Estimates for ideal, clean interfaces

Formula & Functional & W$_{sep}$ [J m⁻²] \\
\hline
Zr(10$\bar{1}$1) [P6$_3$/mmc]/Tm(10$\bar{1}$0) [P6$_3$/mmc] & ML-predicted r²SCAN+rVV10 & 2.75 \\
Pt$_2$Ge(11$\bar{2}$1) [P$\bar{6}$2m]/Ag(111) [Fm$\bar{3}$m] & ML-predicted r²SCAN+rVV10 & 2.4 \\
LiZn(110) [Fd$\bar{3}$m]/WSi$_2$(101) [I4/mmm] & ML-predicted r²SCAN+rVV10 & 2.37 \\
BaAgP(10$\bar{1}$0) [P6$_3$/mmc]/LiI(100) [Fm$\bar{3}$m] & ML-predicted r²SCAN+rVV10 & 0.43 \\